Estimates for ideal, clean interfaces

Pm-3m YAg(100) on top of Cmcm Pd3Te2(010)
functional: surrogate r2SCAN+rVV10
ideal work of separation: 3.47 J/m²

P42/n Zr3Ge(100) on P63/mmc Nb2GaC(0001)
functional: surrogate r2SCAN+rVV10
ideal work of separation: 3.81 J/m²

I4/mmm WSi2(001) on top of Pm-3m VIr3(111)
functional: surrogate r2SCAN+rVV10
ideal work of separation: 4.72 J/m²

Pm-3m HfRu(100) on top of Cmcm Pd3Te2(110)
functional: surrogate r2SCAN+rVV10
ideal work of separation: 4.17 J/m²